Calculated results with some random noise added

approximate HSE06 predicts that the Ge_Al-Mg_Al complex in wurtzite AlN (P63mc) has a binding energy of the neutral pair of 4.97 eV.
approximate HSE06 gives the N_O substitutional defect adjacent to an extra F atom between lattice sites in InGaZnO4 (P2/m) (an ordered alloy) (remark: N_O–F_i can rearrange into a lower defect; F_i can rearrange into a lower defect) a pair binding energy (N_O(0) + F_i(-1) → N_O–F_i(-1)) of -0.02 eV.
approximate HSE06 gives Ge substituting for Zr as a nearest neighbour of substitutional Ga on the Zr site in monoclinic ZrO2 a neutral complex dissociation energy of 1 eV.
approximate HSE06 gives Ti replacing a Hf atom paired with the O vacancy in polar orthorhombic HfO2 a binding energy of the complex formed via Ti_Hf(-2) + v_O(-2) → Ti_Hf–v_O(-4) of -0.48 eV.
approximate HSE06 gives Ga substituting for Si as a nearest neighbour of Au substituting for Si in diamond cubic Si (Fd-3m) a complex binding energy, Au_Si(+1) + Ga_Si(-1) → Au_Si–Ga_Si(0) of 0.65 eV.
approximate HSE06 gives the V_O defect adjacent to N on the O sublattice in HfZrO4 (Pc) (an ordered alloy) (remark: a level of N_O–v_O may be missing) a binding energy in the neutral charge state of 1.69 eV.
approximate HSE06 predicts that the V_O-H_i pair in alpha-quartz SiO2 (P3221) (remark: v_O–H_i(+3) is lower with its parts further apart; v_O–H_i(+3) may not be converged) has a binding energy (positive if they attract) (v_O(+2) + H_i(+1) → v_O–H_i(+3)) of -1.91 eV.
approximate HSE06 predicts that a single C atom replacing S adjacent to the S monovacancy in molybdenite (MoS2) (P63/mmc) has a binding energy (positive if they attract) (Fermi level at the conduction band's bottom) of 0.27 eV.
approximate HSE06 gives Mg on the Zn sublattice adjacent to Mg occupying one Zn site in wurtzite ZnO a binding energy, neutral complex from neutral partners of -0.68 eV.
approximate HSE06 predicts that magnesium on the silicon site paired with substitutional oxygen on the carbon sublattice in 4H-SiC has a E_B (neutral) of 6.05 eV.
approximate HSE06 gives the Si-on-Al substitution with Si occupying one Al site as its nearest neighbour in theta-Al2O3 a Fermi-level-dependent binding energy at mid-gap of -0.4 eV.
approximate HSE06 predicts that Al on the Ti site paired with an Y_Ti substitution in anatase TiO2 has a binding energy (positive if they attract) (Al_Ti(-1) + Y_Ti(-1) → Al_Ti–Y_Ti(-2)) of -0.24 eV.